Crystal  Theory  Remark  Result
Al0.1875Ga0.8125P0.875Sb0.125–In0.5Al0.5P heterointerface on a (001) GaAs substrate  ML-HSE06 + spin-orbit coupling  this method failed a lab check  valence band lineup (Al0.1875Ga0.8125P0.875Sb0.125 measured from In0.5Al0.5P) 0.60 eV
In0.875Ga0.125As–GaAs0.3125P0.6875 heterointerface on a (001) GaAs substrate  ML-HSE06 + spin-orbit coupling  this method failed a lab check  valence band lineup (In0.875Ga0.125As measured from GaAs0.3125P0.6875) 0.49 eV
Zn0.1875Cd0.8125Se–InAs heterointerface on a (001) GaAs substrate  ML-HSE06 + spin-orbit coupling  this method failed a lab check  valence band lineup (Zn0.1875Cd0.8125Se measured from InAs) -0.93 eV
Hg0.625Zn0.3125Mg0.0625Te–CdTe heterointerface on a (001) CdTe substrate  ML-HSE06 + spin-orbit coupling  this method failed a lab check  valence band lineup (Hg0.625Zn0.3125Mg0.0625Te measured from CdTe) 0.33 eV
In0.6875Al0.25Ga0.0625As–MgS0.25Se0.75 heterointerface on a (110) InP substrate  ML-HSE06 + spin-orbit coupling  this method failed a lab check  valence band lineup (In0.6875Al0.25Ga0.0625As measured from MgS0.25Se0.75) 1.96 eV
In0.25Al0.75As0.4375Sb0.5625–In0.9375Ga0.0625As heterointerface on a (001) In0.75Al0.25As substrate  ML-HSE06 + spin-orbit coupling  this method failed a lab check  valence band lineup (In0.25Al0.75As0.4375Sb0.5625 measured from In0.9375Ga0.0625As) 0.10 eV
GaP–ZnSe heterointerface on a (001) In0.3125Ga0.6875P substrate  ML-HSE06 + spin-orbit coupling  this method failed a lab check  valence band lineup (GaP measured from ZnSe) 0.45 eV
Al0.1875Ga0.8125As0.8125Sb0.1875–AlP heterointerface on a (001) AlP0.0625Sb0.9375 substrate  ML-HSE06 + spin-orbit coupling  this method failed a lab check  valence band lineup (Al0.1875Ga0.8125As0.8125Sb0.1875 measured from AlP) 0.70 eV
GaAs0.875P0.125–Ge heterointerface on a (110) GaAs substrate  ML-HSE06 + spin-orbit coupling  this method failed a lab check  valence band lineup (GaAs0.875P0.125 measured from Ge) -0.63 eV
In0.25Al0.125Ga0.625As/In0.1875Al0.8125Sb on In0.125Al0.875Sb(001)  ML-HSE06 + spin-orbit coupling  this method failed a lab check  valence band lineup (In0.25Al0.125Ga0.625As measured from In0.1875Al0.8125Sb) 0.05 eV
InP0.1875Sb0.8125–AlSb heterointerface on a (110) AlAs0.25Sb0.75 substrate  ML-HSE06 + spin-orbit coupling  this method failed a lab check  valence band lineup (InP0.1875Sb0.8125 measured from AlSb) 0.57 eV
In0.875Ga0.125As–AlP0.375Sb0.625 heterointerface on a (001) InP substrate  ML-HSE06 + spin-orbit coupling  this method failed a lab check  valence band lineup (In0.875Ga0.125As measured from AlP0.375Sb0.625) 0.08 eV